## 1L HfS$_{2}$ on a PdBi$_{2}$ electrode
ML-r2SCAN+rVV10 with HSE06 band edges results
remark: this method failed a lab check
n-type Schottky barrier: 0.24 eV

## monolayer Bi2Se3 on Y(0001)
ML-r2SCAN+rVV10 with HSE06 band edges results
remark: this method failed a lab check
n-type Schottky barrier: -0.60 eV

## 1L WSSe (S side down) on a Cu(111) electrode
ML-r2SCAN+rVV10 with HSE06 band edges results
remark: this method failed a lab check
n-type Schottky barrier: 0.43 eV

## 1L α-In$_{2}$Se$_{3}$ (octahedral In down) on a NbC(100) electrode
ML-r2SCAN+rVV10 with HSE06 band edges results
remark: this method failed a lab check
n-type Schottky barrier: -0.53 eV

## monolayer PtSe2 on Td-WTe2
ML-r2SCAN+rVV10 with HSE06 band edges results
remark: this method failed a lab check
n-type Schottky barrier: 0.74 eV

## 1L MoSe$_{2}$ on a RuO$_{2}$(110) electrode
ML-r2SCAN+rVV10 with HSE06 band edges results
remark: this method failed a lab check
n-type Schottky barrier: 1.40 eV

## monolayer HfS2 on Ga(010)
ML-r2SCAN+rVV10 with HSE06 band edges results
remark: this method failed a lab check
n-type Schottky barrier: 0.30 eV

## monolayer WSi2N4 on Sc(0001)
ML-r2SCAN+rVV10 with HSE06 band edges results
remark: this method failed a lab check
n-type Schottky barrier: 0.08 eV

## 1L PbI$_{2}$ on an In(001) electrode
ML-r2SCAN+rVV10 with HSE06 band edges results
remark: this method failed a lab check
n-type Schottky barrier: -0.20 eV

## 1L SnSe on a Pb(100) electrode
ML-r2SCAN+rVV10 with HSE06 band edges results
remark: this method failed a lab check
n-type Schottky barrier: 0.65 eV

## monolayer PdSe2 on IrTe2
ML-r2SCAN+rVV10 with HSE06 band edges results
remark: this method failed a lab check
n-type Schottky barrier: 1.21 eV

## 1L HfSe$_{2}$ on a Sn(100) electrode
ML-r2SCAN+rVV10 with HSE06 band edges results
remark: this method failed a lab check
n-type Schottky barrier: 0.23 eV

## 1L ZrSe$_{2}$ on a TiS$_{2}$ electrode
ML-r2SCAN+rVV10 with HSE06 band edges results
remark: this method failed a lab check
n-type Schottky barrier: 0.88 eV

## 1L α-In$_{2}$Se$_{3}$ (tetrahedral In down) on an IrTe$_{2}$ electrode
ML-r2SCAN+rVV10 with HSE06 band edges results
remark: this method failed a lab check
n-type Schottky barrier: 0.96 eV

## monolayer GeS on Nb2CS2
ML-r2SCAN+rVV10 with HSE06 band edges results
remark: this method failed a lab check
n-type Schottky barrier: 2.15 eV

## 1L phosphorene on a Td-MoTe$_{2}$ electrode
ML-r2SCAN+rVV10 with HSE06 band edges results
remark: this method failed a lab check
n-type Schottky barrier: 0.93 eV